Estimated by a model fitted to DFT

{"compound": "α-Al2O3", "system": "N substituting for O neighboring Ga substituting for Al", "method": "surrogate HSE", "binding energy (positive if they attract) (between neutral defects) [eV]": 0.15}